ML estimates (not first-principles results).

When MnMg2Ge3Te3O18(120) (I-4, no. 82) is calculated with ML-RPBE, the E_ads(S) from RPBE is 0.2 eV.

We ran ML-DFT (r2SCAN) on Ru5MoNiLaS2 (P6/mmm, no. 191) and found that its electrical resistivity at 300 K is 68 micro-ohm cm.

We ran ML-DFT (r2SCAN) on AuTi5Sb3 (P6_3/mcm, no. 193) and found that its bulk modulus is 127 GPa.

We ran ML-r²SCAN with HSE06's shift on amorphous Bi68La16Si16 oxide (remark: a learned potential made the glass; this method failed a lab check) and found that its predicted optical band gap (Tauc) is 3.4 eV.

When Rh(100)/HfS2 monolayer is calculated with ML-r²SCAN+rVV10, the unrelaxed separation energy per unit area is 2.0 J m⁻².

When TiBa2O4 (I4/mmm, no. 139) is calculated with ML-r²SCANh, the predicted E_gap is 3.2 eV.

When RhPd3Ca4 (Pmm2, no. 25) is calculated with ML-DFT (r2SCAN), the predicted E_gap is 0.0 eV.

We ran ML-r²SCAN+D3 on a-Te0.77Sb0.19Si0.04 (remark: a learned potential made the glass) and found that its predicted electronic gap not counting tail states is 0.9 eV.

We ran ML-DFT (r2SCAN) on CaGaNi3Te32Rh30 (Pmm2, no. 25) and found that its E_f is -0.4 eV per atom.

When amorphous Fe0.45B0.36Co0.19 alloy is calculated with ML-DFT (r2SCAN) (remark: a learned potential made the glass), the density (d) is 7.3 g/cm^3.

We ran ML-hybrid DFT (HSE06) on Rb14Fe17O32 (R32) and found that its predicted E_gap is 3.2 eV.

We ran ML-r²SCAN+rVV10 on a-Ti0.57Hf0.28Zr0.1Si0.05Ox (remark: a learned potential made the glass) and found that its formation energy is -3.4 eV per atom.

We ran ML-hybrid DFT (HSE06) on C18H12CrTi3O2 (P-1, no. 2) and found that its predicted E_gap is 2.4 eV.

When Zn4Os2Ba2As3P2 (I4/mmm, no. 139) is calculated with ML-DFT (r2SCAN), the elastic shear modulus is 33 GPa.

We ran ML-hybrid DFT (HSE06) on F on O's site in Sr3SiO (Pnma) (remark: further charges may be stable) and found that its (0/-1) level relative to the valence band maximum is 0.9 eV.

We ran ML-r²SCAN on a learned potential's paths on Ca migration by the vacancy mechanism in SrCaTi4O10 (C2/m) (charge: 2, path: the easiest) and found that its migration energy is 2.6 eV.